Estimated by a model fitted to DFT

Q: What does estimated r²SCAN+rVV10 give for hexagonal Zr(0001) on a cubic Cu3NbSe4(110) substrate (remark: this method failed a lab check: work of separation)?
A: The W_sep is 2.39 J m-2.

Task: estimate the estimated r²SCAN+rVV10 result for I-4 Ni3P(110) on Pm-3m MgAu(100).
Answer: W_sep 2.46 J m-2

Task: estimate the estimated r²SCAN+rVV10 result for hexagonal LaZn5(0001) on an orthorhombic LaGaO3(110) substrate (remark: this method failed a lab check: work of separation).
Answer: W_sep 1.31 J m-2

Task: estimate the estimated r²SCAN+rVV10 result for monoclinic Zn3Mo2O9(001) on a rhombohedral RbYS2(0001) substrate.
Answer: W_sep 0.46 J m-2

Q: What does estimated r²SCAN+rVV10 give for cubic SrTl(111) on a tetragonal BaHI(001) substrate (remark: this method failed a lab check: work of separation)?
A: The W_sep is 0.33 J m-2.

Q: What does estimated r²SCAN+rVV10 give for cubic SrS(100) on a β-PbF2(111) substrate?
A: The W_sep is 0.63 J m-2.

Task: estimate the estimated r²SCAN+rVV10 result for tetragonal Ti5Si4(100) on a rhombohedral CuRhO2(10-14) substrate (remark: this method failed a lab check: work of separation).
Answer: W_sep 4.28 J m-2

Q: What does estimated r²SCAN+rVV10 give for hexagonal Tm(0001) on a Chevrel-phase Mo3Te4(10-11) substrate?
A: The W_sep is 2.49 J m-2.

Task: estimate the estimated r²SCAN+rVV10 result for cubic ScPd3(111) on a rhombohedral CaCO3(10-14) substrate (remark: this method failed a lab check: work of separation).
Answer: W_sep 0.99 J m-2

Q: What does estimated r²SCAN+rVV10 give for a Hf(0001) coating on Sr-ended SrVO3(001) (cubic perovskite structure) (remark: this method has passed no lab check, and failed one on pairs that react)?
A: The W_sep is 1.83 J m-2.

Task: estimate the estimated r²SCAN+rVV10 result for tetragonal Mo2B(211) on a cubic Fe(100) substrate.
Answer: W_sep 4.5 J m-2

Q: What does estimated r²SCAN+rVV10 give for monoclinic TaTe2(20-1) on a hexagonal Ru7B3(0001) substrate?
A: The W_sep is 2.41 J m-2.

Q: What does estimated r²SCAN+rVV10 give for fcc Pt(110) on an orthorhombic LaYO3(110) substrate (remark: this method failed a lab check: work of separation)?
A: The W_sep is 1.81 J m-2.

Q: What does estimated r²SCAN+rVV10 give for cubic ScPt3(110) on a hexagonal YB2(10-10) substrate?
A: The W_sep is 5.55 J m-2.

Task: estimate the estimated r²SCAN+rVV10 result for hexagonal Zr(0001) on a face-centered cubic Ag(110) substrate.
Answer: W_sep 2.87 J m-2

Q: What does estimated r²SCAN+rVV10 give for rhombohedral GeTe(11-20) on a tetragonal Li2CN2(101) substrate?
A: The W_sep is 0.32 J m-2.

Task: estimate the estimated r²SCAN+rVV10 result for α-Ta(111) on a hexagonal PtSb(10-10) substrate.
Answer: W_sep 3.64 J m-2